Learned estimates of DFT results for known or invented materials.

Y$_{2}$Se$_{5}$O$_{13}$ (P$\bar{1}$)
functional: ML-r²SCAN+rVV10
remark: without LO-TO splitting
highest Γ-point phonon frequency: 926 cm^-1

Mg$_{4}$Al$_{6}$O$_{12}$Se (I$\bar{4}$3m)
functional: ML-DFT-r2SCAN
remark: without LO-TO splitting
highest Γ-point phonon frequency: 856 cm^-1

Mg$_{2}$Ge$_{3}$O$_{8}$ (P2/m)
functional: ML-DFT-r2SCAN
remark: without LO-TO splitting
highest Γ-point phonon frequency: 775 cm^-1

La$_{4}$Ga$_{8}$N$_{6}$O$_{9}$ (P$\bar{1}$)
functional: ML-DFT-r2SCAN
remark: without LO-TO splitting
highest Γ-point phonon frequency: 797 cm^-1

Sc6GaSnPS3 (P1)
functional: ML-DFT-r2SCAN
remark: without LO-TO splitting
highest Γ-point phonon frequency: 343 cm^-1

Ba$_{2}$TlSb$_{3}$Pb$_{2}$O$_{13}$ (P1)
functional: ML-DFT-r2SCAN
remark: without LO-TO splitting
highest Γ-point phonon frequency: 721 cm^-1

Sr$_{14}$Y$_{2}$As$_{7}$N$_{5}$ (I4/mmm)
functional: ML-DFT-r2SCAN
remark: without LO-TO splitting
highest Γ-point phonon frequency: 561 cm^-1

ZrCr$_{2}$O$_{8}$ (Pmn2$_{1}$)
functional: ML-DFT-r2SCAN
remark: without LO-TO splitting
highest Γ-point phonon frequency: 1080 cm^-1

Ca$_{6}$La$_{3}$Ga$_{14}$Co$_{3}$Ge$_{4}$ (Pca2$_{1}$)
functional: ML-DFT-r2SCAN
remark: without LO-TO splitting
highest Γ-point phonon frequency: 280 cm^-1

CeSn$_{6}$O$_{14}$ (Pmm2)
functional: ML-r²SCANh
remark: without LO-TO splitting
highest Γ-point phonon frequency: 766 cm^-1

YZr$_{3}$O$_{3}$N$_{3}$ (I2$_{1}$3)
functional: ML-DFT-r2SCAN
remark: without LO-TO splitting
highest Γ-point phonon frequency: 733 cm^-1

Mg6Mn2ZnO9 (R32)
functional: ML-r²SCAN+U
remark: without LO-TO splitting
highest Γ-point phonon frequency: 604 cm^-1

Sr4CuAsS3 (P63/mmc)
functional: ML-DFT-r2SCAN
remark: without LO-TO splitting
highest Γ-point phonon frequency: 278 cm^-1

Ag$_{2}$BeSiTeSe$_{3}$ (F$\bar{4}$3m)
functional: ML-r²SCANh
remark: without LO-TO splitting
highest Γ-point phonon frequency: 488 cm^-1

tetragonal tungsten bronze Ba$_{3}$TiTa$_{4}$O$_{15}$ (P4/mbm)
functional: ML-DFT-r2SCAN
remark: without LO-TO splitting
highest Γ-point phonon frequency: 907 cm^-1

Ra$_{3}$GdInS$_{6}$ (R$\bar{3}$c)
functional: ML-r²SCAN+rVV10
remark: without LO-TO splitting
highest Γ-point phonon frequency: 301 cm^-1

CaSeO$_{4}$ (Cmcm)
functional: ML-DFT-r2SCAN
remark: without LO-TO splitting
highest Γ-point phonon frequency: 941 cm^-1

In$_{2}$SiO$_{5}$ (Pna2$_{1}$)
functional: ML-PBEsol+U
remark: without LO-TO splitting
highest Γ-point phonon frequency: 994 cm^-1

RbAgP8Pd5S6 (P-1)
functional: ML-r²SCAN+rVV10
remark: without LO-TO splitting
highest Γ-point phonon frequency: 542 cm^-1

MnZnHgSe$_{3}$ (Cc)
functional: ML-DFT-r2SCAN
remark: without LO-TO splitting
highest Γ-point phonon frequency: 233 cm^-1

ScVCoB6 (Pbam)
functional: ML-DFT-r2SCAN
remark: without LO-TO splitting
highest Γ-point phonon frequency: 971 cm^-1

RbBa$_{2}$IO$_{6}$ (R$\bar{3}$)
functional: ML-DFT-r2SCAN
remark: without LO-TO splitting
highest Γ-point phonon frequency: 710 cm^-1

Cs2Co3S4 (Fmmm)
functional: ML-r²SCAN+rVV10
remark: without LO-TO splitting
highest Γ-point phonon frequency: 352 cm^-1

Ba9Lu4P8O35 (P-6m2)
functional: ML-r²SCAN0
remark: without LO-TO splitting
highest Γ-point phonon frequency: 1177 cm^-1

Sr$_{2}$Co(SO$_{3}$)$_{3}$ (P$\bar{1}$)
functional: ML-r²SCAN+U
remark: without LO-TO splitting
highest Γ-point phonon frequency: 1086 cm^-1

CaSrAl$_{4}$O$_{8}$ (Imm2)
functional: ML-DFT-r2SCAN
remark: without LO-TO splitting
highest Γ-point phonon frequency: 925 cm^-1

CsLuSn$_{2}$O$_{6}$ (P$\bar{4}$)
functional: ML-r²SCAN0
remark: without LO-TO splitting
highest Γ-point phonon frequency: 727 cm^-1

La$_{3}$InTe$_{6}$ (Cmc2$_{1}$)
functional: ML-DFT-r2SCAN
remark: without LO-TO splitting
highest Γ-point phonon frequency: 177 cm^-1

La$_{2}$Sc$_{2}$Bi$_{3}$BO$_{12}$ (I4/mcm)
functional: ML-DFT-r2SCAN
remark: without LO-TO splitting
highest Γ-point phonon frequency: 1076 cm^-1

MgGa$_{2}$GeP$_{4}$ (Pmn2$_{1}$)
functional: ML-r²SCANh
remark: without LO-TO splitting
highest Γ-point phonon frequency: 407 cm^-1

Rb$_{5}$AgP$_{2}$ (Immm)
functional: ML-DFT-r2SCAN
remark: without LO-TO splitting
highest Γ-point phonon frequency: 275 cm^-1

Cu2VO3 (P-1)
functional: ML-r²SCAN+U
remark: without LO-TO splitting
highest Γ-point phonon frequency: 708 cm^-1